Estimates for ideal, clean interfaces

I4/m Ti4O5(101) on R-3m TlBiTe2(0001) by ML-estimated r2SCAN+rVV10 (remark: this method failed a lab check: work of separation) => separation work 1.6 J m-2
Pm-3m PrHg(100) on I4/mmm TiAl3(101) by ML-estimated r2SCAN+rVV10 => separation work 2.8 J m-2
L12 VRh$_{3}$(110)/rhombohedral nickel carbide (10$\bar{1}$4) by ML-estimated r2SCAN+rVV10 => separation work 5.1 J m-2
tetragonal zinc germanium phosphide (101)/orthorhombic magnesium heptaboride (001) by ML-estimated r2SCAN+rVV10 => separation work 2 J m-2
tetragonal Zr$_{3}$Te(100)/tetragonal tin(IV) fluoride (001) by ML-estimated r2SCAN+rVV10 (remark: this method failed a lab check: work of separation) => separation work 3.9 J m-2
L12-ordered CuAu$_{3}$(100)/tetragonal neodymium oxybromide (001) by ML-estimated r2SCAN+rVV10 (remark: this method failed a lab check: work of separation) => separation work 0.5 J m-2
monoclinic tantalum diantimonide (10$\bar{1}$)/hexagonal carbon(0001) by ML-estimated r2SCAN+rVV10 => separation work 0.3 J m-2
D0a Cu$_{3}$Al(100)/orthorhombic aluminum tetraoxycarbide (110) by ML-estimated r2SCAN+rVV10 (remark: this method failed a lab check: work of separation) => separation work 1 J m-2
P63/mmc Ti3Al(10-10) on I4/mmm ZrH2(101) by ML-estimated r2SCAN+rVV10 => separation work 3 J m-2
calcium(111) on top of Zr-terminated zirconium tin carbide (0001) (211 MAX type) by ML-estimated r2SCAN+rVV10 (remark: this method has passed no lab check, and failed one on pairs that react) => ideal work of separation (W$_{sep}$) 2 J m-2
hexagonal aluminum nitride (11$\bar{2}$0)/orthorhombic silicon disulfide (100) by ML-estimated r2SCAN+rVV10 => separation work 0.4 J m-2
monoclinic Ni$_{3}$Sn$_{4}$(100)/orthorhombic bismuth niobate (100) by ML-estimated r2SCAN+rVV10 (remark: this method failed a lab check: work of separation) => separation work 1.4 J m-2